Machine-learning estimates, not calculations

When the Cd$_\text{Hf}$–Ta$_\text{Hf}$ pair in monoclinic HfO$_2$ is calculated with ML-estimated HSE06 (remark: shallow levels aren't counted), the (+/0) donor level above the valence band is 0.87 eV.
When the Nb$_\text{Zn}$–Fe$_\text{i}$ pair in wurtzite ZnO is calculated with surrogate HSE06 (remark: shallow levels aren't counted), the (3+/2+) triple donor level above the valence band is 1.54 eV.
We ran ML-predicted HSE06 on C on Si's site next to Na on Si's site in β-Si3N4 in P63/m (remark: shallow levels aren't counted) and found that its (2-/3-) triple acceptor level above the valence band is 2.77 eV.
When F on Si's site next to interstitial Ni in 3C-SiC in F-43m is calculated with estimated HSE06 (remark: shallow levels aren't counted), the (2+/+) double donor level above the valence band is 0.55 eV.
We ran ML-estimated HSE06 on the C$_\text{Hf}$–V$_\text{Si}$ pair in zircon-type HfSiO$_4$ (remark: shallow levels aren't counted) and found that its (4-/6-) transition level above the valence band is 6.08 eV.
We ran surrogate HSE06 on the Al$_\text{Ga}$–Nb$_\text{In}$ pair in CuAu-I ordered In$_{0.5}$Ga$_{0.5}$As in P$\bar{4}$m2 (alloy with ordered site occupancy) (remark: shallow levels aren't counted) and found that its (2+/0) transition level above the valence band is 0.29 eV.
When Ge on Ga's site next to interstitial Ga in wurtzite GaN in P63mc is calculated with surrogate HSE06 (remark: shallow levels aren't counted), the (2+/0) transition level above the valence band is 2.9 eV.
When Te on O's site next to interstitial Cu in hexagonal La2O3 in P-3m1 is calculated with surrogate HSE06 (remark: shallow levels aren't counted), the (4+/2+) transition level above the valence band is 1.57 eV.
When the La$_\text{B}$–Ni$_\text{B}$ pair in BN in F$\bar{4}$3m is calculated with surrogate HSE06 (remark: shallow levels aren't counted), the (0/-) acceptor level above the valence band is 2.06 eV.
When Ge on Si's site next to interstitial Li in alpha-quartz SiO2 in P3221 is calculated with estimated HSE06 (remark: shallow levels aren't counted), the (+/-) transition level above the valence band is 5.45 eV.
We ran ML-predicted HSE06 on the Sb$_\text{Ga}$–V$_\text{O}$ pair in β-Ga$_2$O$_3$ (remark: shallow levels aren't counted) and found that its (4+/2+) transition level above the valence band is 1.5 eV.
We ran estimated HSE06 on the Ca$_\text{In}$–Li$_\text{In}$ pair in c-In$_2$O$_3$ (remark: shallow levels aren't counted) and found that its (0/-) acceptor level above the valence band is 1.21 eV.
When the Ti$_\text{Mo}$–S$_\text{i}$ pair in 2H-MoS$_2$ is calculated with surrogate HSE06 (remark: shallow levels aren't counted), the (0/2-) transition level above the valence band is 1.1 eV.
We ran estimated HSE06 on La on Zr's site next to interstitial Fe in monoclinic ZrO2 in P21/c (remark: shallow levels aren't counted) and found that its (0/-) acceptor level above the valence band is 3.9 eV.
When Cl on O's site next to Mn on Sc's site in cubic Sc2O3 in Ia-3 is calculated with surrogate HSE06 (remark: shallow levels aren't counted), the (-/2-) double acceptor level above the valence band is 5.64 eV.
When the W$_\text{Ti}$–Zn$_\text{Ti}$ pair in anatase TiO$_2$ is calculated with ML-HSE06 (remark: shallow levels aren't counted), the (2+/0) transition level above the valence band is 0.96 eV.
When the Na$_\text{Si}$–Cl$_\text{i}$ pair in sinoite (Si$_2$N$_2$O) is calculated with ML-HSE06 (remark: shallow levels aren't counted), the (2-/4-) transition level above the valence band is 4.49 eV.
We ran ML-estimated HSE06 on the Se$_\text{S}$–Cl$_\text{i}$ pair in 2H-WS$_2$ in P6$_3$/mmc (remark: shallow levels aren't counted) and found that its (0/-) acceptor level above the valence band is 1.2 eV.
We ran ML-estimated HSE06 on the Fe$_\text{i}$–K$_\text{i}$ pair in diamond (C) (remark: shallow levels aren't counted) and found that its (2+/+) double donor level above the valence band is 2.47 eV.
When the Be$_\text{Sr}$–Sb$_\text{Sr}$ pair in tetragonal SrTiO$_3$ in I4/mcm is calculated with ML-estimated HSE06 (remark: shallow levels aren't counted), the (-/2-) double acceptor level above the valence band is 3.39 eV.
We ran ML-HSE06 on the Ga$_\text{Ge}$–Re$_\text{Ge}$ pair in zincblende Si$_{0.5}$Ge$_{0.5}$ in F$\bar{4}$3m (alloy with ordered site occupancy) (remark: shallow levels aren't counted) and found that its (+/0) donor level above the valence band is 0.52 eV.
When the Cu$_\text{Ga}$–Ti$_\text{Ga}$ pair in cubic GaAs is calculated with ML-HSE06 (remark: shallow levels aren't counted), the (0/-) acceptor level above the valence band is 0.22 eV.
We ran ML-HSE06 on the Ge$_\text{Si}$–Pd$_\text{Si}$ pair in diamond cubic Si (remark: shallow levels aren't counted) and found that its (2+/+) double donor level above the valence band is 0.02 eV.
When the Te$_\text{As}$–Ti$_\text{B}$ pair in zincblende BAs is calculated with ML-predicted HSE06 (remark: shallow levels aren't counted), the (+/0) donor level above the valence band is 1.65 eV.